Estimated by a model fitted to DFT

Crystal  Symmetry  System  Theory  Remark  Result
SiC  P63mc  Zn migration by the vacancy mechanism, 4H, on Si's site, paired with a vacancy of Si, charge -1  estimated r²SCAN  -  migration barrier 3.91 eV
low quartz (silicon dioxide)  -  substitutional carbon on the oxygen site complexed with a vacancy on the silicon sublattice (CO–VSi)  surrogate HSE  -  binding energy (positive = bound) for C_O^0 + V_Si^- -> (C_O–V_Si)^- 6.52 eV
AlAs (aluminum arsenide)  -  substitutional barium on the aluminum site complexed with a cobalt interstitial defect (Ba_Al–Co_i)  ML-predicted HSE  shallow levels aren't counted  transition level ε(+/0) measured from the VBM 0.47 eV
InP (indium(III) phosphide)  -  substitutional nitrogen on the phosphorus site complexed with substitutional titanium on the indium site (NP–TiIn)  surrogate HSE  -  binding energy (positive = bound) for Fermi level in the middle of the gap -0.09 eV
alpha-Al2O3  R-3c  Sn on Al's site next to interstitial Cl  ML-predicted HSE  -  binding energy (positive = bound) for Fermi level at the valence band maximum -0.7 eV
h-BN  P63/mmc  B on N's site next to interstitial Ni  ML-estimated HSE  -  binding energy (positive = bound) for Fermi level at the conduction band minimum 1.22 eV
rhombohedral LAO  -  substitutional germanium on the lanthanum site complexed with substitutional indium on the lanthanum site (GeLa–InLa)  ML-estimated HSE  shallow levels aren't counted  transition level ε(−/3−) measured from the VBM 4.93 eV
CuAu-I ordered InGaAs2  P-4m2  P on As's site next to Sr on In's site, an ordered alloy  ML-estimated HSE  shallow levels aren't counted  transition level ε(0/−) measured from the VBM 0.06 eV
Cu2O  Pn-3m  S on O's site next to interstitial H  estimated HSE  shallow levels aren't counted  transition level ε(0/−) measured down from the CBM 0.59 eV
zinc-blende boron arsenide  -  manganese interstitial migration, neutral charge state  ML-predicted r²SCAN  -  migration barrier 1.73 eV
beta-gallium(III) oxide  -  chlorine interstitial defect complexed with a sodium interstitial defect (Cl_i–Na_i)  estimated HSE  -  binding energy (positive = bound) for neutral pair from neutral constituents 1.31 eV
MgO (magnesia)  -  substitutional scandium on the magnesium site complexed with a hydrogen interstitial defect (Sc_Mg–H_i)  ML-HSE  -  binding energy (positive = bound) for Sc_Mg^+ + H_i^+ -> (Sc_Mg–H_i)^2+ -0.45 eV
zinc-blende SiGe  F-43m  C on Si's site next to interstitial vanadium (V, which isn't a vacancy), an ordered alloy  surrogate HSE  -  binding energy (positive = bound) for C_Si^0 + vanadium_i^0 -> (C_Si–vanadium_i)^0 0.45 eV
ZnTe (zinc telluride)  -  strontium interstitial migration, 2+ charge state  ML-estimated HSE  -  migration barrier 1.3 eV
C  Fd-3m  Ti on C's site next to interstitial Cl  surrogate HSE  shallow levels aren't counted  transition level ε(+/0) measured down from the CBM 2.43 eV
monoclinic hafnia  -  substitutional boron on the hafnium site complexed with substitutional boron on the hafnium site (BHf–BHf)  ML-estimated HSE  -  binding energy (positive = bound) for B_Hf^- + B_Hf^- -> (B_Hf–B_Hf)^2- 0.46 eV
Si (silicon)  -  arsenic at a substitutional site complexed with a cobalt interstitial defect (As_Si–Co_i)  ML-estimated HSE  -  binding energy (positive = bound) for Fermi level at the valence band maximum -0.51 eV
sinoite (disilicon dinitride oxide)  -  substitutional tellurium on the oxygen site complexed with a cobalt interstitial defect (Te_O–Co_i)  ML-estimated HSE  -  binding energy (positive = bound) for Te_O^2- + Co_i^- -> (Te_O–Co_i)^3- -0.08 eV
TiC  Fm-3m  Au migration by the vacancy mechanism, rock-salt, on Ti's site, paired with a vacancy of Ti  estimated r²SCAN  -  migration barrier 5.4 eV
ZnO (zinc(II) oxide)  -  substitutional arsenic on the oxygen site complexed with substitutional beryllium on the zinc site (AsO–BeZn)  estimated HSE  -  binding energy (positive = bound) for As_O^0 + Be_Zn^0 -> (As_O–Be_Zn)^0 0.74 eV
bixbyite In2O3  Ia-3  Li on In's site next to Si on In's site  ML-predicted HSE  -  binding energy (positive = bound) for Li_In^+ + Si_In^+ -> (Li_In–Si_In)^2+ 0.84 eV
2H-tungsten disulphide  #194  substitutional arsenic on the tungsten site complexed with substitutional boron on the tungsten site (AsW–BW)  estimated HSE  -  binding energy (positive = bound) for As_W^- + B_W^- -> (As_W–B_W)^2- -0.23 eV
tetragonal germania  -  substitutional boron on the germanium site complexed with substitutional silicon on the germanium site (BGe–SiGe)  ML-estimated HSE  -  binding energy (positive = bound) for Fermi level at the valence band maximum 0.31 eV
monoclinic ZrO2  P21/c  Ge on Zr's site next to Re on Zr's site  estimated HSE  -  binding energy (positive = bound) for Fermi level in the middle of the gap 0.35 eV
wurtzite beryllia  #186  substitutional indium on the beryllium site complexed with a chromium interstitial defect (In_Be–Cr_i)  ML-estimated HSE  shallow levels aren't counted  transition level ε(+/0) measured down from the CBM 2.69 eV
C-type yttria  -  substitutional aluminum on the yttrium site complexed with a potassium interstitial defect (Al_Y–K_i)  ML-HSE  -  binding energy (positive = bound) for Al_Y^- + K_i^0 -> (Al_Y–K_i)^- 0.84 eV
zinc-blende GaSb  F-43m  C on Sb's site next to C on Sb's site  ML-predicted HSE  -  binding energy (positive = bound) for C_Sb^- + C_Sb^- -> (C_Sb–C_Sb)^2- -0.55 eV
NiSi  Pnma  Pd migration by the vacancy mechanism, orthorhombic, on Si's site, paired with a vacancy of Si  ML-predicted r²SCAN  -  migration barrier 1.86 eV
GaAs (gallium(III) arsenide)  -  substitutional iron on the gallium site complexed with substitutional potassium on the gallium site (FeGa–KGa)  surrogate HSE  -  binding energy (positive = bound) for Fermi level at the valence band maximum 0.42 eV
bixbyite scandia  -  diffusion of oxygen-site carbon via oxygen vacancies, 2- charge state  surrogate r²SCAN  -  migration barrier 3.01 eV
rhombohedral yttrium oxyfluoride  -  tellurium interstitial migration, 2- charge state  ML-r²SCAN  -  migration barrier 1.84 eV
β-silicon nitride  -  substitutional bromine on the nitrogen site complexed with substitutional phosphorus on the silicon site (BrN–PSi)  surrogate HSE  shallow levels aren't counted  transition level ε(3+/+) measured from the VBM 1.67 eV